Task: estimate the ML-r²SCAN result for Cs4HBr2F [P2/m].
Answer: r2SCAN gap without the coupling 3.74 eV

Q: What does ML-r2SCAN+U give for KCeMnWO6 [R3m]?
A: The log moment slope with log volume is 0.14.

Task: estimate the ML-r²SCAN result for Ba3Mg7Ga4 [C2/m].
Answer: resistivity times mean free path 27.4 ×10⁻¹⁶ Ω m²

Task: estimate the ML-r²SCAN result for CeCu4Al [Cmmm].
Answer: width of hyperbolic range 0.000 eV